Approximate values from a learned model for possibly hypothetical materials.

BiAlxY1−xO3 (x = 0.25)/Ba0.5Sr0.5Zr0.75Sn0.25O3 heterojunction, (001) orientation, at the in-plane lattice constant of SrSnO3
functional: an ML model of a dielectric-dependent hybrid with spin–orbit coupling
remark: this method failed a lab check
conduction band lineup (Ba0.5Sr0.5Zr0.75Sn0.25O3 measured from BiAl0.25Y0.75O3): 1.07 eV

SrAl2GeO6 (P312)
functional: ML-G0W0 with spin-orbit coupling
estimated band gap: 7.22 eV

cobalt(0001) on an antifluorite-structured sodium oxide (111) substrate
functional: ML-r²SCAN+rVV10 with HSE06 band edges
φBn: 2.55 eV

non-crystalline Nb0.52Fe0.22Ta0.14Ni0.12
functional: ML-r²SCAN
remark: a learned potential made the glass
material density: 9.66 g/cm3

calcium oxide (100) on top of cobalt disilicide (111)
functional: ML-r²SCAN+rVV10
remark: this method failed a lab check
work of separation per unit area: 1.26 J/m^2

SrCd2Si3O9 (P-1)
functional: ML-r²SCAN
formation energy per atom: -2.68 eV per atom

Ge0.63Se0.18S0.14Sb0.05 glass
functional: an ML model of a learned potential
mass density ρm: 4.55 g/cm3

Ga4Sb3As (P-43m), cobalt substituting for gallium
functional: ML-HSE06
remark: further charges may be stable
E(0/-) - E_VBM: 0.00 eV